These notes report only estimates from a machine-learned model of what the named methods would give, not calculations or measurements. Some random noise has been added.

For a system consisting of the Er3Si5/Si(110) heterointerface hosting Zn occupying one Si site (remark: an idealized interface), the ML-r2SCAN dopant segregation energy (best interface site relative to the semiconductor interior, negative if the interface is preferred) is -2.0 eV.
In this work, the relaxed adhesion energy (work per area to split the interface, minimized over which surface keeps the impurity) for In(101)/Mo-ended Mo2B(001) (CuAl2 structure) with F at a coverage of 1/3 ML between film and substrate (remark: not checked against measurements) at the ML-r2SCAN level is 1.69 J/m².
The predicted work of separation after relaxation for the In(101)/fluorite-type NiSi2(110) interface after the addition of 4.9e14 S atoms per square centimetre (remark: this method has passed no lab check, and failed one on pairs that react), using ML-r2SCAN+rVV10, is about 1.0 J/m2.
Going by ML-r2SCAN, the interfacial work of separation (both surfaces relaxed, impurity retained by the one that binds it more strongly) for Ti-ended Mn5Si3-type Ti5Si3(0001) covered first with N impurities at 5.6e14 cm⁻² and then with Sr(001) (remark: not checked against measurements) should be 1.5 J/m2.
For the nearest-neighbour pair of a single Zr interstitial and substitutional Ru on the Ge site in SiGe, ordered as zinc blende (the real alloy is random), we find the ML-HSE06 binding energy (drop in energy from two distant neutral defects to one neutral pair) to be about 1.47 eV.
Here the binding energy (neutral pair relative to its separate neutral parts, positive if bound) for a single Be atom replacing Mo adjacent to an extra S atom on the monolayer in monolayer MoS2 is given by ML-HSE06 as about 1.5 eV.
The ML-r2SCAN+rVV10 number for the film-substrate work of separation (including relaxation, with the impurity remaining on the surface where it is more stable) of La2O3(0001) (A-type sesquioxide structure) covered first with N at 1/4 monolayer coverage and then with Mo(110) (remark: this method failed a lab check: a work of adhesion's change between two substrates) is 1.55 J/m².
